Surrogate-model predictions

1. cubic Ba3SnO(100) grown on rhombohedral RbLaO2(10-14): ML-r2SCAN+rVV10 (remark: this method failed a lab check: work of separation) ideal work of separation 0.85 J m⁻²
2. P4/mmm NbIr(101) on C2/m SrBi2O4(100): ML-r2SCAN+rVV10 (remark: this method failed a lab check: work of separation) ideal work of separation 1.45 J m⁻²